Estimates for ideal, clean interfaces

tetragonal Ta<sub>3</sub>B<sub>2</sub>(110) on cubic CaTe(100) | estimated r2SCAN+rVV10 (remark: this method failed a lab check: work of separation) | ideal work of separation: 1.41 J m-2
cubic MgAu(100) on rhombohedral Ga<sub>2</sub>O<sub>3</sub>(01-12) | estimated r2SCAN+rVV10 (remark: this method failed a lab check: work of separation) | ideal work of separation: 2.06 J m-2
rhombohedral NiS(11-20) on face-centered cubic Au(110) | estimated r2SCAN+rVV10 | ideal work of separation: 1.44 J m-2
cubic FeNi<sub>3</sub>(100) on cubic ThN(100) | estimated r2SCAN+rVV10 | ideal work of separation: 2.97 J m-2
tetragonal Ba<sub>2</sub>HfS<sub>4</sub>(001) on tetragonal Bi<sub>2</sub>O<sub>2</sub>Se(112) | estimated r2SCAN+rVV10 | ideal work of separation: 0.55 J m-2
cubic Ir(111) on hexagonal NaO(0001) | estimated r2SCAN+rVV10 (remark: this method failed a lab check: work of separation) | ideal work of separation: 1.03 J m-2
P-1 HfZrO4(101) [baddeleyite (-101)] on Fm-3m SrO(100) | estimated r2SCAN+rVV10 | ideal work of separation: 1 J m-2
tetragonal Fe<sub>2</sub>B(001) on hexagonal Ti<sub>2</sub>AlC(0001) | estimated r2SCAN+rVV10 | ideal work of separation: 4.99 J m-2
A15 W(111) on cubic PbS(111) | estimated r2SCAN+rVV10 (remark: this method failed a lab check: work of separation) | ideal work of separation: 2.68 J m-2
I4/mcm Ta5Si3(101) on Pnma NiGe(001) | estimated r2SCAN+rVV10 | ideal work of separation: 3.63 J m-2
body-centered cubic V(100) on tetragonal FeF<sub>2</sub>(001) | estimated r2SCAN+rVV10 (remark: this method failed a lab check: work of separation) | ideal work of separation: 2.45 J m-2
Fm-3m TaN(100) on Cmce Ga(100) | estimated r2SCAN+rVV10 | ideal work of separation: 1.64 J m-2